Q: What does ML-r²SCAN+rVV10 give for monoclinic BaAuCrS3 (P21/m)?
A: The estimated bandgap is 0.4 eV.